# Properties predicted by machine learning for possibly hypothetical materials

orthorhombic Ge2SnO in Cmmm, (0 2 1) surface
functional: ML-r2SCAN
γ_surf: 0.4 J/m²

single-layer α-In2Se3 (tetrahedral In down) in contact with RuO2(110)
functional: ML-r2SCAN+rVV10 with HSE06 band edges
remark: this method failed a lab check
electron injection barrier: 1.0 eV